crystal, space group, method, estimated band gap [eV]
rhombohedral In2GaNi2GeF18, No. 148, ML-HSE06, 1.4
monoclinic OsAl32Bi7P24, No. 3, ML-HSE06, 0.7
triclinic C6H8O4, No. 1, ML-HSE06, 5.9
orthorhombic CsFeSe2, No. 63, ML-HSE06, 2.1
CsPN2, Cmce, ML-HSE06, 4.7
monoclinic Cs6BeSi3I20, No. 6, ML-HSE06, 2.4
orthorhombic AlZn4Ga3Sn4Sb12, No. 65, ML-HSE06 with spin-orbit coupling, 0.2
trigonal Sr3MgHf5O14, No. 150, ML-HSE06, 6.0